Learned estimates of DFT results for real and hypothetical materials (not simulated directly).

| Compound | Symmetry | System | Theory | Remark | Result |
|---|---|---|---|---|---|
| Ir4Ga2Mn3Sc2Gd2 | C2/m, No. 12 | - | ML-r2SCAN | - | plasma frequency 2.11 eV |
| C6H4LiNO3 | C2/c, No. 15 | - | ML-r2SCAN | without LO-TO splitting | top zone-centre optical mode 3321 cm-1 |
| ZnCr2Ge(21-30) surface | P63/mmc, No. 194 | - | ML-RPBE | - | ΔE_C (RPBE) 2.12 eV |
| Cu3NiO6 | C2 | - | ML-r2SCAN+U and HSE06 | - | total (electronic + ionic) dielectric constant 16.5 |
| PH22C20N2O2 | P-1, No. 2 | - | ML-r2SCAN+rVV10 | - | estimated VBM–CBM gap 2.15 eV |
| Ag3Sn2Ge3P6 | I-43m | interstitial H | an ML model of the study of a defect (r2SCAN, against HSE06's band edges) | further charges may be stable | ΔEf of the defect at midgap under optimal growth conditions for its formation 1.62 eV |
| AlNa3H6 | P-1, No. 2 | - | ML-r2SCAN | - | mh 1.88 m₀ |
| Tl(0001)/1L-InSe junction | - | - | ML-r2SCAN+rVV10 | - | work of adhesion W_adh for rigid separation 0.40 J m⁻² |
| NiAl(110) deposited on hexagonal MoS2(0001) | - | - | ML-r2SCAN+rVV10 | this method failed a lab check | work per unit area to separate the interface into two free surfaces 0.63 J m⁻² |
| Cu8P3 | C2/m | - | ML-PBEsol | - | modulus of rigidity (G) 39.0 GPa |
| WY2O6 | Pmn21, No. 31 | neutral oxygen vacancy defect (VO), O-rich limit | ML-r2SCAN | - | defect formation energy 5.50 eV |
| LaCaK4C12S4 | Cm, No. 8 | - | ML-r2SCAN | - | formation energy from the elements -0.73 eV atom⁻¹ |
| GaNi(0001) surface | P63/mmc, No. 194 | - | ML-r2SCAN | - | electron work function 4.39 eV |
| CuNi6Fe(0001) surface | P-6m2, No. 187 | - | ML-r2SCAN | - | electron work function 4.95 eV |
| KLa(CO3)F2 | Fddd | (111) surface | ML-r2SCAN | - | E_surf 0.46 J m⁻² |
| Co2Ga2V2Y4C3 | I-4, No. 82 | - | ML-r2SCAN | - | estimated VBM–CBM gap 0.00 eV |
| AuIn2(111)/1L-ZrSe2 junction | - | - | ML-r2SCAN+rVV10 with HSE06 band edges | this method failed a lab check | n-type barrier height 0.24 eV |
| Li2AlRhO4 | P4222 | - | ML-HSE06 | - | electronic contribution to the dielectric constant 4.13 |
| GaAgSiO4 | R3c, No. 161 | - | ML-r2SCAN+U | without LO-TO splitting | top zone-centre optical mode 1086 cm-1 |
| Cs2LiMgAsS | C2/m | - | ML-HSE06 | - | estimated VBM–CBM gap 2.14 eV |
| nickel-indium-germanium-arsenic amorphous alloy (71 at.% Ni, 12 at.% In, 3 at.% Ge and 14 at.% As) | - | - | ML-r2SCAN | a learned potential made the glass | static relative permittivity εr 16.6 |
| BaGeWO6(2-1-12) surface | P312, No. 149 | from the bulk band edges | ML-r2SCAN | - | ionisation energy 7.35 eV |
| Sc2ZnTe3Se | P1, No. 1 | - | ML-HSE06 | - | estimated VBM–CBM gap 1.03 eV |
| Y3SbTe4Se3 | I4132 | - | ML-r2SCAN+rVV10 | - | estimated VBM–CBM gap 0.16 eV |